This document contains no calculations or measurements, only machine-learned estimates of what each named method would give. Some random noise has been added.

We report the surrogate HSE06 pair binding energy (neutral charge states, negative if unbound) for a defect pair in silicon with a single Ta interstitial next to Re substituting for Si as 2.4 eV.
Next is a pair of adjacent defects in GeO2 (P3121) comprising a single W interstitial and a single Au atom replacing Ge, where surrogate HSE06 puts the pair binding energy (energy of the isolated neutral defects minus that of the neutral pair) at 7.0 eV.
With exchange and correlation described by surrogate HSE06, the pairwise binding energy for a complex of Ge at a site normally held by In and the Se-on-P substitution at nearest-neighbour separation in InP (F-43m) (remark: all defects neutral) is 0.10 eV.
System: the La/Ge(110) interface with the Sb_Ge substitutional defect (remark: an idealized interface); functional: surrogate r2SCAN; segregation energy (minimum dopant energy over interface sites minus its energy within the semiconductor): -1.1 eV.
When Se occupying one Si site at the interface between amorphous La0.8Si0.2O1.6 and Si(001) (remark: an idealized interface; a learned potential made the glass) is treated with surrogate r2SCAN, the bulk-to-interface segregation energy is -0.25 eV.
The surrogate HSE06 prediction for the defect binding energy (pair and separate parts all uncharged, positive means bound) of a defect pair in germanium with one Ag atom in an interstitial position next to a single Au atom replacing Ge is 1.33 eV.
Evaluating the total vacancy-dopant binding energy for a complex of one vacancy and one S and three Zn on adjoining lattice sites in germanium (remark: all defects neutral) with surrogate HSE06 gives about 5.1 eV.
